ML-r2SCAN with HSE06 band edges gives IrSn2 on CdSe(0001) (remark: this method failed a lab check) a barrier height ΦBp of 1.5 eV. ML-r2SCAN with HSE06 band edges gives a ScRe2 contact to AlAs(110) (remark: this method failed a lab check) a barrier height ΦBp of 1.4 eV.